Machine-learning estimates, not calculations

We ran estimated r2SCAN+rVV10 on the Ti5Si4(101)/InGaSb2(100) [zincblende (110)] interface (remark: this method failed a lab check: work of separation) and found that its work per unit area to separate the interface into two free surfaces is 1.96 J/m2. When the ScGe2(021)/Nb(100) interface is calculated with estimated r2SCAN+rVV10, the work per unit area to separate the interface into two free surfaces is 3.76 J/m2. We ran estimated r2SCAN+rVV10 on the PtCoO2(0001)/SiO2(101) [P41212] interface (remark: this method failed a lab check: work of separation) and found that its work per unit area to separate the interface into two free surfaces is 3.09 J/m2. When the Nb2GaC(0001)/Bi2Al4O9(010) interface is calculated with estimated r2SCAN+rVV10 (remark: this method failed a lab check: work of separation), the work per unit area to separate the interface into two free surfaces is 2.75 J/m2. When the ZrSi2(001)/ε-GaSe(0001) interface is calculated with estimated r2SCAN+rVV10 (remark: this method failed a lab check: work of separation), the work per unit area to separate the interface into two free surfaces is 0.39 J/m2. We ran estimated r2SCAN+rVV10 on the TiAl3(101)/trigonal GeO2(10-11) interface (remark: this method failed a lab check: work of separation) and found that its work per unit area to separate the interface into two free surfaces is 2.93 J/m2. We ran estimated r2SCAN+rVV10 on Mg(0001) on SrF2(111) (fluorite structure) (remark: this method failed a lab check: a work of adhesion's change between two substrates) and found that its reversible work per unit area to separate the interface into two free surfaces is 0.31 J/m2. We ran estimated r2SCAN+rVV10 on CuZn(110) deposited on B2O3(01−11) (trigonal boria type) (remark: this method failed a lab check: a work of adhesion's change between two substrates) and found that its reversible work per unit area to separate the interface into two free surfaces is 0.28 J/m2. We ran estimated r2SCAN+rVV10 on Pm-3n V3Ge(110) on P42/m PdS(101) (remark: this method failed a lab check: work of separation) and found that its work per unit area to separate the interface into two free surfaces is 4.72 J/m2. We ran estimated r2SCAN+rVV10 on the TaAs2(20-1)/LaRh(010) interface and found that its work per unit area to separate the interface into two free surfaces is 2.15 J/m2. When the FeP2(010)/Ba4As2O(101) interface is calculated with estimated r2SCAN+rVV10, the work per unit area to separate the interface into two free surfaces is 0.9 J/m2. When the Cu(111)/TlBiS2(10-14) interface is calculated with estimated r2SCAN+rVV10 (remark: this method failed a lab check: work of separation), the work per unit area to separate the interface into two free surfaces is 1.41 J/m2. We ran estimated r2SCAN+rVV10 on the NbC(100)/HfS2(0001) interface (remark: this method failed a lab check: work of separation) and found that its work per unit area to separate the interface into two free surfaces is 0.87 J/m2. We ran estimated r2SCAN+rVV10 on the AuSn(0001)/ZrSi2(001) interface and found that its work per unit area to separate the interface into two free surfaces is 2.11 J/m2. We ran estimated r2SCAN+rVV10 on the IrGe(011)/HfSi(001) interface and found that its work per unit area to separate the interface into two free surfaces is 2.72 J/m2. We ran estimated r2SCAN+rVV10 on the RuB2(001)/FePt(001) interface and found that its work per unit area to separate the interface into two free surfaces is 3.98 J/m2. We ran estimated r2SCAN+rVV10 on the TaS3(10-2)/ZrH2(112) interface and found that its work per unit area to separate the interface into two free surfaces is 1.8 J/m2. When the CrO2(100)/Te(10-10) interface is calculated with estimated r2SCAN+rVV10 (remark: this method failed a lab check: work of separation), the work per unit area to separate the interface into two free surfaces is 0.58 J/m2. We ran estimated r2SCAN+rVV10 on Pa-3 PdAs2(111) on I4/mmm Cs2HgO2(101) (remark: this method failed a lab check: work of separation) and found that its work per unit area to separate the interface into two free surfaces is 0.39 J/m2. When the Bi12SiO20(110)/LaVO4(010) interface is calculated with estimated r2SCAN+rVV10, the work per unit area to separate the interface into two free surfaces is 0.71 J/m2. We ran estimated r2SCAN+rVV10 on P6/mmm NbAu2(10-11) on Im-3m W(110) and found that its work per unit area to separate the interface into two free surfaces is 4.77 J/m2. We ran estimated r2SCAN+rVV10 on the La2Hf2O7(110)/Ba2CaWO6(112) interface and found that its work per unit area to separate the interface into two free surfaces is 1 J/m2. We ran estimated r2SCAN+rVV10 on Sb(0001) deposited on NaF(001) (rock salt type) (remark: this method failed a lab check: a work of adhesion's change between two substrates) and found that its reversible work per unit area to separate the interface into two free surfaces is 0.19 J/m2. When the NdSb(100)/BaS(100) interface is calculated with estimated r2SCAN+rVV10 (remark: this method failed a lab check: work of separation), the work per unit area to separate the interface into two free surfaces is 0.98 J/m2.